Learned estimates of DFT results for possibly hypothetical materials (not first-principles results).

formula & symmetry & case & theory & remark & result \\
\hline
Y2Ga2N3 & C2/m & - & ML-r2SCAN, quasi-harmonic to first order & - & r²SCAN orientation-averaged coefficient of linear thermal expansion at 300 K 8 ×10⁻⁶ K⁻¹ \\
Immm Rb2PtS2(011) on P-3m1 Ge2As2Te5(0001) & - & - & ML-r2SCAN+rVV10 with HSE06 band edges & - & band offset VBM(film) − VBM(substrate) 0.0 eV \\
Cd2HgSe3 & Cc & N on the Se site (NSe) & ML-r2SCAN+rVV10 with HSE06 band edges & further charges may be stable & ε(0/1−) − E_v 0.1 eV \\
ordered CdGe0.5Si0.5As2 & I-4 & Yb on the Cd site (YbCd) & ML-HSE06 & further charges may be stable & ε(1+/0) − E_v 0.3 eV \\
Ho6Ni7Pb3TeZn & R3m & - & ML-r2SCAN & - & formation energy from the elements -0.6 eV per atom \\
amorphous Sb11Se72Te17 & - & - & ML-r2SCAN+D3 & a learned potential made the glass & predicted E_g (without band tails) 1.1 eV \\
Cu (100)/monolayer HfSe2 & - & - & ML-r2SCAN+rVV10 & - & unrelaxed W_sep 0.9 J m-2 \\
BaGeMgSe4 & Pca21 & - & ML-r2SCAN & - & high-frequency dielectric constant 5.4 \\
PdC10N2H10F2 & P-1 & - & ML-HSE06 & - & predicted VBM–CBM gap 3.8 eV \\
AlMoNbO7 & P2/c & - & ML-r2SCAN+rVV10 & - & hole effective mass 4 m₀ \\
SrTiO3 (100) grown on KPrTe2 (0001) & - & - & ML-r2SCAN+rVV10 & this method failed a lab check & ideal work of separation (W_sep) 0.5 J m-2 \\
PtSn4/AlN (10-10) & - & - & ML-r2SCAN with HSE06 band edges & this method failed a lab check & Schottky barrier to the conduction band 2.7 eV \\
GeMg2P2Se4Zn3 & P-4m2 & - & ML-r2SCAN & - & predicted VBM–CBM gap 1.2 eV \\
Li8N2Te & I41md & interstitial Te, in the growth that favours it most & ML-r2SCAN with HSE06 band edges & further charges may be stable & formation energy ΔE_f with the Fermi level at the center of the bandgap 5.9 eV \\
Pt2Te3 (0001) grown on ZnGeN2 (120) & - & - & ML-r2SCAN+rVV10 & this method failed a lab check & ideal work of separation (W_sep) 0.6 J m-2 \\
GaMg3Rh2Y3 & P-62m & (11-20)-oriented surface & ML-r2SCAN & - & work function 3.1 eV \\
Mo (110) coating on Sr-terminated SrMoO3 (001) (cubic perovskite type) & - & - & ML-r2SCAN+rVV10 & this method failed a lab check & separation work 1.4 J m-2 \\
Cu2La2S5Zn & C2221 & (011)-oriented surface & ML-r2SCAN & - & surface energy per unit area 0.6 J m-2 \\
Al3IK4O12Si3 & P-43n & - & ML-r2SCAN & - & G-modulus 33 GPa \\
amorphous aluminum silicon phosphorus oxide (Si/(Al+Si+P) = 0.32, P/(Al+Si+P) = 0.21) & - & - & ML-r2SCAN with HSE06's shift & a learned potential made the glass; this method failed a lab check & predicted Tauc gap energy E_T 6.8 eV \\
PtSnSr & P-62m & - & ML-PBEsol with spin–orbit coupling & - & room-temperature resistivity 41 μΩ-cm \\
Mg3Ni2 & I4/mmm & - & ML-r2SCAN & - & bulk elastic modulus 78 GPa \\
CdCu2O4Si & P-31m & - & ML-r2SCAN & - & bulk elastic modulus 148 GPa \\
CrO2 (100) grown on Cu2SiS3 (010) & - & - & ML-r2SCAN+rVV10 & this method failed a lab check & ideal work of separation (W_sep) 1.4 J m-2 \\